| Compound | Symmetry | Theory | Bulk modulus [GPa] |
|---|---|---|---|
| Y2Ge2Zn15 | R-3m | ML-DFT (r2SCAN) | 93 |
| Mg2CuCrO3Se | P4/nmm | ML-r²SCAN+rVV10 | 141 |
| Sr2MgPd4Ga3 | P-4m2 | ML-DFT (r2SCAN) | 80 |
| W2Ta3B12 | R-3m | ML-DFT (r2SCAN) | 304 |
| Bi16Mg7Na6 | Fm-3m | ML-DFT (r2SCAN) | 29.0 |
| Pt44Sn7CdAl7Sr2 | Fm-3m | ML-DFT (r2SCAN) | 205 |
| MnCr2CuSi2Ir2 | P63mc | ML-DFT (r2SCAN) | 180 |
| V2TiN2 | Immm | ML-DFT (r2SCAN) | 248 |